This document contains no calculations or measurements, only machine-learned estimates of what each named method would give. Some random noise has been added.

Result for the Zn_i defect at the interface of Si (110) with an overlayer of Sc2Pt (relaxed from COD 2106085) (remark: an idealized interface), surrogate DFT-r2SCAN level, segregation energy (final minus initial energy as the dopant leaves the semiconductor interior for the best interface site): -1.60 eV.
Using surrogate DFT-HSE06, we find that the pairing energy (neutral defects, isolated defects minus complex) for Cr on Ge's site next to Mn on Ge's site in diamond-cubic Ge (Fd-3m) is 2.22 eV.
Within the surrogate DFT-r2SCAN approximation, the bulk-to-interface transfer energy (dopant energy at the best interface site minus that in the semiconductor) for platinum at an interstitial site at the interface that Ge (100) forms with Li (remark: an idealized interface) takes the value -1.79 eV.
This section concerns Te at the C position next to Ge at the Si position in 4H-carborundum (No. 186), whose association energy for neutral pair from neutral constituents (positive = bound) in surrogate DFT-HSE06 is about 1.0 eV.
